Estimates for ideal, clean interfaces

Within ML-r2SCAN+rVV10, Ccce AuSn4(010) on Immm Nb3B4(001) is found to have an ideal work of separation (W<sub>sep</sub>) of 2.6 J m⁻².
a film of V<sub>3</sub>B<sub>4</sub>(001) [Immm] on Cu(110) [Fm-3m] was studied in ML-r2SCAN+rVV10, where its ideal work of separation (W<sub>sep</sub>) equals 3.9 J m⁻².
Within ML-r2SCAN+rVV10, P21/m TaSe3(001) on Fd-3m TiW(100) [bcc (100)] is found to have an ideal work of separation (W<sub>sep</sub>) of 2.7 J m⁻².
Imma BaPbO3(121) on Fm-3m NiO(100) was studied in ML-r2SCAN+rVV10, where its ideal work of separation (W<sub>sep</sub>) equals 1.2 J m⁻².
P63/mmc TaS2(0001) on P-3m1 Ag2F(01-11) was studied in ML-r2SCAN+rVV10, where its ideal work of separation (W<sub>sep</sub>) equals 0.9 J m⁻².
a film of InGaAs<sub>2</sub>(100) [P-4m2] [zincblende (110)] on Na<sub>2</sub>PtO<sub>2</sub>(011) [Immm] was studied in ML-r2SCAN+rVV10, where its ideal work of separation (W<sub>sep</sub>) equals 0.5 J m⁻².
a film of V<sub>2</sub>AlC(0001) [P6<sub>3</sub>/mmc] on K<sub>3</sub>P(10-10) [P6<sub>3</sub>/mmc] was studied in ML-r2SCAN+rVV10 (remark: this method failed a lab check: work of separation), where its ideal work of separation (W<sub>sep</sub>) equals 0.7 J m⁻².
a film of HfRu(111) [Pm-3m] on BaNbO<sub>3</sub>(100) [Pm-3m] was studied in ML-r2SCAN+rVV10, where its ideal work of separation (W<sub>sep</sub>) equals 2.6 J m⁻².
a film of SrPd<sub>5</sub>(0001) [P6/mmm] on Ni<sub>5</sub>Ge<sub>3</sub>(100) [C2] was studied in ML-r2SCAN+rVV10, where its ideal work of separation (W<sub>sep</sub>) equals 3.4 J m⁻².
a film of Ir(100) [Fm-3m] on TaRu(110) [P4/mmm] was studied in ML-r2SCAN+rVV10, where its ideal work of separation (W<sub>sep</sub>) equals 7.1 J m⁻².
Within ML-r2SCAN+rVV10, a film of In<sub>2</sub>S<sub>3</sub>(001) [I4<sub>1</sub>/amd] on LaAlO<sub>3</sub>(01-12) [R-3c] is found to have an ideal work of separation (W<sub>sep</sub>) of 1 J m⁻².
Within ML-r2SCAN+rVV10, ZrO<sub>2</sub>(101) (tetragonal zirconia structure) covered by La(001) (remark: this method failed a lab check: a work of adhesion's change between two substrates) is found to have a separation work of 1.4 J m⁻².
Within ML-r2SCAN+rVV10, a film of Cr<sub>3</sub>C<sub>2</sub>(100) [Pnma] on GaAs(110) [F-43m] (remark: this method failed a lab check: work of separation) is found to have an ideal work of separation (W<sub>sep</sub>) of 2.6 J m⁻².
a film of Li<sub>3</sub>Sb(111) [Fm-3m] on CaZn<sub>2</sub>P<sub>2</sub>(0001) [P-3m1] was studied in ML-r2SCAN+rVV10, where its ideal work of separation (W<sub>sep</sub>) equals 0.9 J m⁻².
Within ML-r2SCAN+rVV10, a film of NbGa<sub>3</sub>(001) [I4/mmm] on YSi<sub>2</sub>(001) [I4<sub>1</sub>/amd] is found to have an ideal work of separation (W<sub>sep</sub>) of 3.6 J m⁻².
Within ML-r2SCAN+rVV10, a film of Zr<sub>3</sub>AlN(001) [Cmcm] on ScB<sub>2</sub>(11-20) [P6/mmm] is found to have an ideal work of separation (W<sub>sep</sub>) of 3.5 J m⁻².
Fm-3m Rb2PtCl6(111) on R-3m Ba3Nb2O8(0001) was studied in ML-r2SCAN+rVV10, where its ideal work of separation (W<sub>sep</sub>) equals 0.4 J m⁻².
Within ML-r2SCAN+rVV10, Pm-3m TmTl(110) on Pm-3m LaAlO3(110) (remark: this method failed a lab check: work of separation) is found to have an ideal work of separation (W<sub>sep</sub>) of 2.1 J m⁻².
Within ML-r2SCAN+rVV10, a film of W(110) [Im-3m] on Rb<sub>2</sub>HgO<sub>2</sub>(101) [I4/mmm] (remark: this method failed a lab check: work of separation) is found to have an ideal work of separation (W<sub>sep</sub>) of 0.3 J m⁻².
a film of Cu<sub>3</sub>Sn(100) [Pmmn] on GaS(0001) [P6<sub>3</sub>/mmc] was studied in ML-r2SCAN+rVV10 (remark: this method failed a lab check: work of separation), where its ideal work of separation (W<sub>sep</sub>) equals 0.3 J m⁻².
Within ML-r2SCAN+rVV10, F-43m GaN(110) on F-43m CdSe(110) is found to have an ideal work of separation (W<sub>sep</sub>) of 1.1 J m⁻².
a film of C(0001) [P6<sub>3</sub>/mmc] on Bi<sub>4</sub>Se<sub>3</sub>(0001) [R-3m] was studied in ML-r2SCAN+rVV10, where its ideal work of separation (W<sub>sep</sub>) equals 0.3 J m⁻².
Within ML-r2SCAN+rVV10, Si<sub>2</sub>N<sub>2</sub>O(010) (sinoite type) covered by V(110) (remark: this method failed its lab check) is found to have a separation work of 3.1 J m⁻².
orthorhombic SrRuO3(010)/rhombohedral LiCoO2(10-14) was studied in ML-r2SCAN+rVV10 (remark: this method failed a lab check: work of separation), where its ideal work of separation (W<sub>sep</sub>) equals 2.8 J m⁻².